Surrogate-model predictions

Q: What does surrogate r²SCAN+rVV10 give for WB(001)/Pt(100)?
A: The ideal work of separation (W_sep) is 4.8 J/m^2.

Task: estimate the surrogate r²SCAN+rVV10 result for LaZn(110)/tetragonal HfO2(101) (remark: this method failed a lab check: work of separation).
Answer: ideal work of separation (W_sep) 1.41 J/m^2

Task: estimate the surrogate r²SCAN+rVV10 result for P4/mbm Mo3B2(110) on P42/mnm TiO2(110) (remark: this method failed a lab check: work of separation).
Answer: ideal work of separation (W_sep) 2.36 J/m^2

Q: What does surrogate r²SCAN+rVV10 give for Pnma LaLuO3(100) on R-3m NaHoS2(10-14)?
A: The ideal work of separation (W_sep) is 1.05 J/m^2.

Task: estimate the surrogate r²SCAN+rVV10 result for Zr3Ge(100)/VIr3(100).
Answer: ideal work of separation (W_sep) 5.02 J/m^2

Task: estimate the surrogate r²SCAN+rVV10 result for PrPt2(110)/ScPt3(100).
Answer: ideal work of separation (W_sep) 3.74 J/m^2

Task: estimate the surrogate r²SCAN+rVV10 result for Na2O(110) (antifluorite structure) with a Sn(100) overlayer (remark: this method failed a lab check: a work of adhesion's change between two substrates).
Answer: separation work 0.96 J/m^2

Task: estimate the surrogate r²SCAN+rVV10 result for Cr3C2(100)/GaAs(110) (remark: this method failed a lab check: work of separation).
Answer: ideal work of separation (W_sep) 2.59 J/m^2

Task: estimate the surrogate r²SCAN+rVV10 result for Pd4Se(001)/Bi2SiO5(110) (remark: this method failed a lab check: work of separation).
Answer: ideal work of separation (W_sep) 1.42 J/m^2

Q: What does surrogate r²SCAN+rVV10 give for Ti2GaN(0001)/Ba2Nb5O9(001)?
A: The ideal work of separation (W_sep) is 2.48 J/m^2.

Q: What does surrogate r²SCAN+rVV10 give for Cr5B3(101)/SrRuO3(100)?
A: The ideal work of separation (W_sep) is 3.57 J/m^2.

Task: estimate the surrogate r²SCAN+rVV10 result for B-ended MgB2(10−14) (aluminium diboride structure) with a Li(110) overlayer (remark: this method has passed no lab check, and failed one on pairs that react).
Answer: separation work 1.96 J/m^2

Task: estimate the surrogate r²SCAN+rVV10 result for LaBi(100)/InGaP2(112) [zincblende (110)] (remark: this method failed a lab check: work of separation).
Answer: ideal work of separation (W_sep) 0.81 J/m^2

Task: estimate the surrogate r²SCAN+rVV10 result for R-3c IrF3(0001) on Pmc21 ScAlN2(010) [wurtzite (10-10)].
Answer: ideal work of separation (W_sep) 3.06 J/m^2

Q: What does surrogate r²SCAN+rVV10 give for Pm-3n W(110) on P4/nmm PbBrF(001) (remark: this method failed a lab check: work of separation)?
A: The ideal work of separation (W_sep) is 0.89 J/m^2.

Q: What does surrogate r²SCAN+rVV10 give for F-43m InSb(111)A on Fm-3m SnTe(111)?
A: The ideal work of separation (W_sep) is 0.63 J/m^2.